Machine-learning estimates, not calculations

Compound, Functional, Remark, Ideal work of separation [J/m2]
Pt(001) coating on Ta-terminated Ta2B(001), surrogate r²SCAN+rVV10, "this method has passed no lab check, and failed one on pairs that react", 6.3
CrSBr(001) with a PdHg(111) overlayer, surrogate r²SCAN+rVV10, this method failed a lab check: work of separation, 0.4
Cmcm TaB(111) on Pnma Pd3B(001), surrogate r²SCAN+rVV10, -, 4.1
SnF4(001) with a NaCl(100) overlayer, surrogate r²SCAN+rVV10, -, 0.3
Pm-3m LaSn3(111) on P-6m2 MoC(10-10), surrogate r²SCAN+rVV10, -, 2.4
LiGa(110) with a TiB2(10-11) overlayer, surrogate r²SCAN+rVV10, -, 2.2
NbO(100) with a TiAl3(001) overlayer, surrogate r²SCAN+rVV10, -, 3.7
Ce(111) coating on Ta2O5(110), surrogate r²SCAN+rVV10, this method failed a lab check: a work of adhesion's change between two substrates, 2.4
Ga2Se3(010) with a Pd3B(001) overlayer, surrogate r²SCAN+rVV10, this method failed a lab check: work of separation, 1.3
Fm-3m TiC(100) on P4/mmm BaNb4O6(001), surrogate r²SCAN+rVV10, -, 2.5
MnPt(110) with a ThTe(111) overlayer, surrogate r²SCAN+rVV10, -, 2.8
RhSi(110) with a Pd3S(001) overlayer, surrogate r²SCAN+rVV10, -, 2.7